According to ML-DD-RSH-CAM, a N interstitial (N_i) in Sr3MoN4 (Pmn2_1) (remark: further charges may be stable) has a transition level ε(0/1-) measured from the VBM of 2.53 eV. At the ML model of the study of a defect (r2SCAN, against HSE06's band edges) level, substitutional Al on the Mg site (Al_Mg) in ordered Mg0.75Cd0.25O (I4/mmm) (remark: further charges may be stable) shows a defect formation energy for a midgap Fermi level, minimized over the allowed atomic chemical potentials of 0.40 eV. According to ML-r2SCAN+rVV10 with HSE06 band edges, a film of PdAs2 (110) (Pa-3) on Mg3P2 (110) (Ia-3) (remark: this method failed a lab check) has an n-type Schottky barrier of 0.75 eV. According to ML-r2SCAN+rVV10, Mg4SnGe3As4P4 (I2_12_12_1) has a formation energy from the elements of -0.36 eV atom⁻¹.